Machine-learning estimates, not calculations

When P21/c Pd7Se2(100) on Pm-3m HoTl(111) is calculated with surrogate r2SCAN+rVV10, the work per unit area to separate the interface into two free surfaces is 3.6 J m-2.
When Mn2Au(001) (I4/mmm) grown on ZrRh3(110) (Pm-3m) is calculated with surrogate r2SCAN+rVV10, the work per unit area to separate the interface into two free surfaces is 4.26 J m-2.